Learned estimates of DFT results for possibly hypothetical materials.

We ran ML-r²SCAN on Sc₁₆Ge₄PdPt (Immm) and found that its LSPR quality factor −ε′/ε″ (λ = 633 nm) is 0.06.
We ran ML-r²SCAN on Zn₄Ge₃ (Immm) and found that its LSPR quality factor −ε′/ε″ (λ = 633 nm) is 0.67.
We ran ML-r²SCAN on ZrAuSn3 (Cmmm) and found that its LSPR quality factor −ε′/ε″ (λ = 633 nm) is 0.12.
When Ba₃Zn₈ (Immm) is calculated with ML-r²SCAN, the LSPR quality factor −ε′/ε″ (λ = 633 nm) is 1.11.
When Y₃Sc₈Mn₂In₇Sn₄ (Imma) is calculated with ML-r²SCAN, the LSPR quality factor −ε′/ε″ (λ = 633 nm) is 0.03.
We ran ML-r²SCAN on Zr9ZnAgHgPd12 (Pm-3) and found that its LSPR quality factor −ε′/ε″ (λ = 633 nm) is 0.05.
When YMg8Si8N4 (Cmmm) is calculated with ML-r²SCAN, the LSPR quality factor −ε′/ε″ (λ = 633 nm) is 0.02.
When K₄Pd₃Se₂ (P3̄m1) is calculated with ML-r²SCAN, the LSPR quality factor −ε′/ε″ (λ = 633 nm) is 0.00.
When Ca3MoO4 (Pm-3m) is calculated with ML-r²SCAN, the LSPR quality factor −ε′/ε″ (λ = 633 nm) is 0.30.
When Mg2Pd2In3 (C2/m) is calculated with ML-r²SCAN, the LSPR quality factor −ε′/ε″ (λ = 633 nm) is 0.44.
When Mg₂Pd₄Ga₃ (Cmce) is calculated with ML-r²SCAN, the LSPR quality factor −ε′/ε″ (λ = 633 nm) is 1.01.
When Li8Pr5B3Mo2Rh12 (Cm) is calculated with ML-r²SCAN, the LSPR quality factor −ε′/ε″ (λ = 633 nm) is 0.04.
When La₃AgIn₂ (P3̄m1) is calculated with ML-r²SCAN, the LSPR quality factor −ε′/ε″ (λ = 633 nm) is 0.09.
We ran ML-r²SCAN on La₂Ga₂Cu₆Ni₃BRu₂ (P3m1) and found that its LSPR quality factor −ε′/ε″ (λ = 633 nm) is 0.24.
When Y₂HfZn₆ (P6/mmm) is calculated with ML-r²SCAN, the LSPR quality factor −ε′/ε″ (λ = 633 nm) is 0.44.
When Nb₆PdMg (Pm3̄) is calculated with ML-r²SCAN, the LSPR quality factor −ε′/ε″ (λ = 633 nm) is 0.36.